Within ML-r2SCAN meta-GGA, Sc8Ga9Cu3Ag4 (space group I-4m2) is found to have a −Re(ε)/Im(ε) at a wavelength of 633 nm of 0.12.
Within ML-r2SCAN + spin-orbit coupling, triclinic Al$_{5}$In$_{3}$P$_{2}$S$_{17}$ (space group No. 2) is found to have a spin splitting of the valence band of 0.00 meV.
ErRh3N2 (space group P6/mmm, #191) was studied in ML-r2SCAN meta-GGA, where its bulk modulus under hydrostatic loading equals 230 GPa.
Within ML-r2SCAN meta-GGA, monoclinic La$_{5}$Y$_{13}$Mg$_{2}$VCr$_{2}$ (space group No. 5) is found to have an ε$_{2}$ at 3 eV excluding the intraband (Drude) term of 10.0.
triclinic Sm$_{2}$Y$_{4}$Zn$_{3}$Si$_{3}$O$_{18}$ (space group No. 2) was studied in ML-r2SCAN meta-GGA, where its θ$_{Debye}$ equals 468 K.
Within ML-r2SCAN meta-GGA, tetragonal BeCuO$_{2}$ (space group No. 131) is found to have a magnetic moment of 0.000 μB per atom.
Within ML-r2SCAN+U+rVV10, triclinic Rb$_{2}$Mn$_{2}$Tl$_{2}$Cl$_{9}$F$_{3}$ (space group No. 2) is found to have a predicted direct band gap of 0.97 eV.
orthorhombic HfTiMg$_{3}$ (space group No. 63) was studied in ML-r2SCAN meta-GGA, where its N(E$_{F}$) with SOC equals 0.546 per eV per atom.
a NbSb$_{2}$ (10-1)/InGaP$_{2}$ (001) [zincblende (100)] junction was studied in ML-r2SCAN+rVV10, where its d$_{min}$ (film–substrate) equals 2.56 Å.
Within ML-r2SCAN+rVV10, C4O8N8Cl4 (space group P21/c) is found to have a calculated density of 2.04 g/cm³.
Within ML-r2SCAN meta-GGA, monoclinic VCr$_{4}$Ga (space group No. 12) is found to have a universal elastic anisotropy index of 0.179.
Within ML-r2SCAN + spin-orbit coupling, rhombohedral H$_{3}$InU$_{2}$O$_{9}$ (space group No. 167) is found to have a conduction-band spin splitting of 0.0 meV.